| Compound | Space group | Theory | Shear modulus [GPa] |
|---|---|---|---|
| Ba5SrCa2 | Pmc21 | ML-r2SCAN | 5.5 |